Within ML-r2SCAN with HSE06's shift, TaGeSe glass (atomic ratio Ta:Ge:Se = 20:36:44) (remark: a learned potential made the glass; this method failed a lab check) is found to have an estimated Tauc gap energy E_T of 1.34 eV.